All results below come from a machine-learned surrogate that estimates what the named method would give; none is a calculation or measurement. Some random noise has been added.

Our ML-predicted HSE06 estimate of the pair dissociation energy (energy needed to split the neutral pair into isolated neutral defects) for a pair of adjacent defects in SiGe (F-43m) comprising a single Ag interstitial and Mn substituting for Si is about 1.7 eV.
The ML-predicted HSE06 functional places the neutral binding energy (referenced to the two isolated neutral defects, positive if pairing is favoured) for the first-neighbour pair formed by the Nb-on-Si substitution and Cd occupying one Si site in silicon at 1.5 eV.
Note on an extra Hf atom between lattice sites adjacent to a single Co interstitial in Si: binding energy (cost of moving the two defects far apart, all species neutral) with ML-predicted HSE06 is 1.79 eV.
For SiGe, ordered as zinc blende (the real alloy is random) containing the Ru-on-Si substitution and one Sb atom in place of a host Ge atom as nearest neighbours, the binding energy (drop in energy from two distant neutral defects to one neutral pair) at the ML-predicted HSE06 level of theory is 1.25 eV.
Turning to a cluster of three S and one Sb substituted next to a vacancy in Si (Fd-3m), the ML-predicted HSE06 total binding energy (neutral cluster relative to all its separate neutral parts, positive if bound) amounts to 9.9 eV.
Property: pair binding energy; system: one Pt atom in an interstitial position paired with an interstitial Pd atom at nearest-neighbour distance in Si (remark: all defects neutral); ML-predicted HSE06 value: 1.01 eV.
[ML-predicted HSE06] The trapping energy (energy released when the neutral cluster binds one more neutral interstitial) for an extra Hf atom between lattice sites attached to the BV cluster in silicon is 4.9 eV.
Entry for the InCV complex in Si: ML-predicted HSE06 total binding energy (neutral cluster relative to all its separate neutral parts, positive if bound) = 2.6 eV.
Question: For an interstitial Co atom with the Nb_i defect as its nearest neighbour in SiGe (remark: all defects neutral), what is the defect-defect binding energy in ML-predicted HSE06? Answer: about 1.10 eV.
The table lists the ML-predicted HSE06 binding energy (neutral pair relative to its separate neutral parts, positive if bound) for In on the Ge sublattice in the first coordination shell of Cu on the Ge sublattice in SiGe (F-43m) as 0.5 eV.
For one Cr atom in an interstitial position held at the vacancy-dopant cluster Te4V in Si (Fd-3m), the ML-predicted HSE06 interstitial trapping energy (energy before capture minus energy after, neutral charge states throughout) is 0.2 eV.
Checked the ML-predicted HSE06 pair dissociation energy (energy needed to split the neutral pair into isolated neutral defects) for Si (Fd-3m) with substitutional H on the Si site sitting right next to an extra Na atom between lattice sites and got 2.0 eV.
Question: For a vacancy decorated with one In and two Te on adjacent substitutional sites in germanium, what is the total association energy (energy released when the vacancy and all dopants come together, all species neutral) in ML-predicted HSE06? Answer: 5.9 eV.
Going by ML-predicted HSE06, the capture energy (drop in energy on adding one neutral interstitial to the neutral cluster) for germanium containing Au at an interstitial site attached to a vacant site bordered by three Be in substitutional positions should be 4.19 eV.
The interstitial detachment energy (cost of moving the added interstitial far from the cluster, all species neutral) for a single Hf interstitial added to the dopant-decorated vacancy S4V in Si, according to ML-predicted HSE06, is 1.7 eV.
